Formula; Space group; Case; Functional; Remark; Result
Ta3Au; P4/nmm; (101) surface; ML-r²SCAN; -; work function 4.06 eV
orthorhombic SrCaSi(100) on a HfO₂(011) (Pbca) substrate; -; -; ML-r2SCAN+rVV10; this method failed a lab check; work of separation 1.55 J/m²
P41212 SiO2(100) on Cmc21 K2Se3(100); -; -; ML-r2SCAN+rVV10 with HSE06 band edges; -; valence offset (film less substrate) -3.69 eV
interface between VBe₃ and HfO₂; -; -; ML-r²SCAN; a learned potential made the glass; unrelaxed work of separation 3.25 J/m²
glassy ZnSiLaOx (Zn:Si:La = 46:41:13); -; -; ML-r2SCAN with HSE06's shift; "a learned potential made the glass; this method failed a lab check"; estimated Tauc gap 4.73 eV
Ir₂Ag₂In₃VS₄O₂₂; C2/m, no. 12; -; ML-r²SCAN; -; hole mass 8.1 m_e
AuSb₂ on an AlGaN₂(101̄0) substrate; -; -; ML-r²SCAN; -; interface energy 1.80 J/m²
glassy TiSiYOx (Ti:Si:Y = 61:27:12); -; -; ML-r²SCAN; a learned potential made the glass; formation energy -3.02 eV/atom